| crystal | space group | functional | estimated bandgap energy [eV] |
|---|---|---|---|
| orthorhombic TaCrS₄ | Pmn2₁ | ML-HSE06 | 0.22 |
| Sn5P12S5 | Pm | ML-HSE06 | 0.56 |
| C14H17GaO2 | Ibca | ML-HSE06 | 4.56 |
| tetragonal Pd₃IrY₂Ge₄ | P-4m2 | ML-HSE06 | 0.00 |
| monoclinic RhSiP₃ | Pc | ML-DD-r²SCANH with spin-orbit coupling | 1.02 |
| monoclinic Ga₂Sr₃O₆ | P2/c | ML-HSE06 | 4.42 |
| trigonal TiGaAsO₆ | P321 | ML-PBE0 | 4.92 |
| monoclinic SrTe₄O₁₂ | P2 | ML-HSE06 | 2.86 |